Estimated by a model fitted to DFT

- α-Al2O3, substitutional Cd on the Al sublattice beside substitutional Ba on the Al sublattice: surrogate HSE06 neutral complex dissociation energy 0.96 eV
- polar orthorhombic HfO2, P_O-Sc_Hf complex: ML-HSE06 defect-pair binding energy for P_O(+1) + Sc_Hf(-1) → P_O–Sc_Hf(0) 0.49 eV
- wurtzite GaN (space group P63mc), Ca_Ga-Cl_i complex: ML-HSE06 fixed-charge binding energy for Ca_Ga(-1) + Cl_i(-1) → Ca_Ga–Cl_i(-2) 0.24 eV
- monoclinic ZrO2, Al_Zr-Mn_i pair: ML-estimated HSE06 binding energy for Al_Zr(-1) + Mn_i(+2) → Al_Zr–Mn_i(+1) 1.42 eV
- InGaZnO4 (space group P2/m), 1NN complex of Ta substituting for Ga with P on the O sublattice, an ordered alloy: ML-HSE06 binding energy (positive if they attract) (P_O(+5) + Ta_Ga(+2) → P_O–Ta_Ga(+7)) -2.41 eV
- 4H-SiC (space group P63mc), complex of a C atom occupying a Si site and F replacing a Si atom: surrogate HSE06 complex binding energy with E_F at mid-gap 0.89 eV
- rutile TiO2, Hf on Ti's site next to Sc on Ti's site: estimated HSE06 pair binding energy at total charge +1 0.01 eV
- β-Ga2O3, Cu_Ga-Li_i pair: ML-predicted HSE06 fixed-charge binding energy (q = -1) 1.52 eV
- wurtzite AlN, Be_Al substitution paired with a Cr interstitial: surrogate HSE06 binding energy for all-neutral constituents 4.26 eV
- c-Si, Cl in place of one Si atom next to a Li atom at an interstitial site: surrogate HSE06 binding energy (positive if they attract) (Fermi level at the valence band's top) -0.6 eV